Surrogate-model predictions

## hafnia (Pca2₁), Cuᵢ–C_O
ML-predicted HSE06 results
binding energy (positive if they attract) (C_O(-2) + Cu_i(-1) → C_O–Cu_i(-3)): 0.64 eV

## aluminum nitride, Cᵢ–Si_Al
ML-HSE06 results
remark: shallow levels aren't counted
transition level below conduction band (+1/0): 2.69 eV

## theta-Al2O3 (C2/m), La on Al's site next to a vacancy of Al
surrogate HSE06 results
remark: shallow levels aren't counted
transition level above valence band (-1/-2): 2.28 eV

## zinc selenide, Te_Se–In_Zn
estimated HSE06 results
binding energy (positive if they attract) (In_Zn(+1) + Te_Se(0) → In_Zn–Te_Se(+1)): 0.08 eV

## alpha-quartz silica (P3₂21), Nᵢ–Liᵢ
surrogate HSE06 results
binding energy (positive if they attract) (Li_i(+1) + N_i(-1) → Li_i–N_i(0)): 1.95 eV

## gallium arsenide, Zn_Ga–Al_Ga
ML-estimated HSE06 results
binding energy (positive if they attract) (Fermi level at mid-gap): 0 eV

## 4H-silicon carbide, F_C–Ba_Si
surrogate HSE06 results
binding energy (positive if they attract) (Fermi level at mid-gap): 4.43 eV

## magnesium oxide, In_Mg–Ga_Mg
surrogate HSE06 results
binding energy (positive if they attract) (between neutral defects): 1.2 eV

## cubic zinc sulphide, Mg_Zn–C_S
ML-predicted HSE06 results
binding energy (positive if they attract) (between neutral defects): 0.27 eV

## GeO2 (P42/mnm), C migration by the vacancy mechanism, rutile, on O's site, paired with a vacancy of O, charge 0
surrogate r2SCAN results
migration barrier: 2.87 eV

## silicon, Oᵢ–Naᵢ
ML-HSE06 results
binding energy (positive if they attract) (between neutral defects): 0.35 eV

## monoclinic ZrO2 (P21/c), La on Zr's site next to interstitial Be
ML-HSE06 results
binding energy (positive if they attract) (Fermi level at mid-gap): 0.62 eV

## gallium nitride, Sr_Ga–P_Ga
ML-predicted HSE06 results
binding energy (positive if they attract) (P_Ga(+2) + Sr_Ga(-1) → P_Ga–Sr_Ga(+1)): 1.36 eV

## HZO (Pc), Si_Zr–Ag_Zr, an ordered alloy
estimated HSE06 results
remark: shallow levels aren't counted
transition level above valence band (0/-1): 1.01 eV

## beta-gallium(III) oxide, Sn_Ga–Mo_Ga
estimated HSE06 results
remark: shallow levels aren't counted
transition level above valence band (+4/+3): 1.01 eV

## bixbyite In2O3 (Ia-3), La on In's site next to interstitial vanadium (V, which isn't a vacancy)
ML-estimated HSE06 results
remark: shallow levels aren't counted
transition level above valence band (+2/+1): 2.32 eV

## Cu2O (Pn-3m), Fe migration by the interstitial mechanism, cuprite, charge +2
ML-predicted HSE06 results
migration barrier: 0.66 eV

## IGZO (P2/m), V_Ga–Ca_Ga, an ordered alloy
estimated HSE06 results
remark: shallow levels aren't counted
transition level above valence band (+1/0): 0.62 eV

## zinc-blende InP (F-43m), As on In's site next to Ga on In's site
ML-HSE06 results
binding energy (positive if they attract) (As_In(+1) + Ga_In(0) → As_In–Ga_In(+1)): 0.03 eV

## diamond (carbon), O_C–Na_C
ML-predicted HSE06 results
binding energy (positive if they attract) (Na_C(+1) + O_C(+1) → Na_C–O_C(+2)): 4.28 eV

## beta-silicon nitride, Sn_Si–Mg_Si
ML-HSE06 results
remark: shallow levels aren't counted
transition level above valence band (-1/-2): 1.56 eV

## cubic scandia, Crᵢ–Hf_Sc
estimated HSE06 results
binding energy (positive if they attract) (between neutral defects): 0.67 eV

## beryllium oxide (P6₃mc), vacancy-mediated Ba diffusion on the Be sublattice, wurtzite, q=-2
ML-HSE06 results
migration barrier: 2.63 eV